# Predictions of a model fitted to DFT

Compound  Functional  Remark  Valence-band edge of In$_{0.25}$Ga$_{0.75}$As$_{0.625}$P$_{0.375}$ above that of GaAs$_{0.6875}$Sb$_{0.3125}$ [eV]
In0.25Ga0.75As0.625P0.375/GaAs0.6875Sb0.3125 on InP(001)  ML-HSE06 + spin-orbit coupling  this method failed a lab check  -0.3